* non-crystalline Si0.16Sb0.17S0.67: an ML model of a learned potential ρ 2.7 g/cm^3
* single-layer SnS/CoSi2(110) interface: ML-r2SCAN+rVV10 with HSE06 band edges (remark: this method failed a lab check) n-type Schottky barrier 1.1 eV
* CoPt(100) grown on TaB2(0001): ML-r2SCAN+rVV10 (remark: this method failed a lab check) work of interfacial separation 5.6 J/m^2
* RuV2 (Pnma, no. 62): ML-r2SCAN intraband plasma frequency 3.7 eV